Estimates, from a fitted model

For each compound: ML-estimated thermal conductivity λ [W/(m K)]; ML-estimated bulk modulus [GPa]
MnAsSe3 | 3.41 32.6
strontium indium phosphide (Sr3In2P4) | 2.12 51
Sm4PdMg (F-43m) | 0.82 48.6
Pb0.82Sn0.18S (Pnma) | 0.60 40.2
magnesium silver tin selenide (MgAg2SnSe4) | 0.67 44.1
Zn3Ga2Si3O12 | 3.74 170
cadmium manganese telluride (Cd0.88Mn0.12Te) | 1.72 40.1
Cu3NbS3.93Se0.07 | 3.82 43.1
zinc platinum selenide (ZnPtSe3) | 2.81 53
TlCuPS3 (P21/c) | 0.73 32.6
beryllium aluminum chromium oxide (BeAl1.99Cr0.01O4) | 31.2 246
CuCo0.97Sn1.03S4 | 1.99 82
iron palladium antimonide (Fe3Pd3Sb4) | 8.7 103
YF0.81I2.19 | 1.42 20.6
lanthanum nickel arsenide (La5NiAs3) | 1.50 69
tantalum silver sulfide (TaAg3S4) | 0.99 24.2
Li0.85Ag0.15InSe2 (Pna21) | 2.13 34.7
Sn3H9N | 2.18 10.0
C3Se4Cl | 1.81 12.9
samarium aluminum oxide (Sm3Al5O12) | 8.3 181
BaGa2GeO6 | 2.66 105
Sb5O6 | 3.05 30.6
Al0.44Ga1.56O3 | 9.9 188
H2PdN4O12 | 2.12 14.3
iridium iodide (IrI3) | 2.01 22.8
calcium zinc fluoride (Ca0.1Zn0.9F2) | 3.02 93
TbPd5SeS6 | 2.07 99
Ge3Ir2CO10 | 4.04 81
K2BTeO4F3 | 1.17 29.7
rhombohedral AuFO (R-3) | 5.1 65
zinc chromium oxide (ZnCrO4) | 3.52 77
K3Zr2P5S18 | 1.09 17.9